Learned estimates of DFT results for real and hypothetical materials (not first-principles results):

ML-r2SCAN+rVV10 gives Fm-3m KCl(100) on C2/c BiO2(100) (remark: this method failed a lab check) an ideal work of separation (W_sep) of 0.35 J m⁻². ML-r2SCAN+rVV10 predicts that a PtSe2(0001) [P-3m1]/LiI(100) [Fm-3m] stack (remark: this method failed a lab check) has an ideal work of separation (W_sep) of 0.24 J m⁻². ML-r2SCAN+rVV10 gives Pm-3m YAg(110) on Fm-3m LaBi(100) (remark: this method failed a lab check) an ideal work of separation (W_sep) of 1.39 J m⁻². ML-r2SCAN+rVV10 gives a Pd(100) [Fm-3m]/Al2O3(100) [C2/m] stack (remark: this method failed a lab check) an ideal work of separation (W_sep) of 0.93 J m⁻². ML-r2SCAN+rVV10 gives a PtSe2(0001) [P-3m1]/TiC(100) [Fm-3m] stack (remark: this method failed a lab check) an ideal work of separation (W_sep) of 0.61 J m⁻². ML-r2SCAN+rVV10 gives a KErS2(10-14) [R-3m]/LiBr(100) [Fm-3m] stack (remark: this method failed a lab check) an ideal work of separation (W_sep) of 0.55 J m⁻². ML-r2SCAN+rVV10 gives a KBr(100) [Fm-3m]/LiZnP(110) [F-43m] stack (remark: this method failed a lab check) an ideal work of separation (W_sep) of 0.32 J m⁻². ML-r2SCAN+rVV10 predicts that a GaP(110) [F-43m]/CdSe(11-20) [P63mc] stack (remark: this method failed a lab check) has an ideal work of separation (W_sep) of 0.55 J m⁻².